Estimates, from a fitted model

# ML-estimated second-order elastic constant C11 [GPa]; ML-estimated modulus of compression [GPa]
K₂Si₃SnGe₃O₁₅: 140 84
Pt₀.₀₈Rh₀.₉₂: 420 262
Y₃FeO₆: 250 154
Zr₀.₈₅Hf₀.₁₅Co (Pm3̄m, no. 221): 210 145
Fe₀.₈₈Mn₀.₁₂: 200 140
Y0.01Fe0.99CoNi: 220 175
Mo₅GeBi₂: 280 169
Sc₀.₃₄Ga₀.₆₆N: 290 167
Er₂₆Ru₈Al₉: 120 79
Ti₁.₂₇Ni₀.₇₃: 210 152
TbNi₂SnN₂: 250 139
Al₀.₄Sc₀.₆N: 380 200
Pb₀.₄H₁.₆ (P6₃/mmc, no. 194): 14 7.9
Zn₂Ge: 110 71
Ir₀.₇₇Mo₀.₂₃: 612 340
HfAg12: 140 103
Si0.02Pb0.98: 49 42.0
Ce₀.₂₂Ho₀.₇₈: 61 36.1
ZrTlB₅O₁₀: 140 57
Zn₂O: 120 79
Ti₀.₇₂₄₂P₀.₁₂₇₈Nb₀.₂₃₂Al₀.₉₁₆ (P4/mmm, no. 123): 240 126
Zr₀.₈₃Y₀.₁₇O₁.₉₀₉: 360 175
Os₀.₉₅Ru₀.₀₅: 728 403
CuMoF8: 41 18.3